Machine-learning estimates, not calculations

ML-estimated r2SCAN+rVV10 gives Li(110) on CaO(110) (rock salt structure) (remark: this method failed a lab check: a work of adhesion's change between two substrates) a work of separation W_sep of 1.47 J/m².
ML-estimated r2SCAN+rVV10 predicts that ZrGe(110) (Pnma) deposited on Ni3S2(01-12) (R32) has a work of separation W_sep of 3.1 J/m².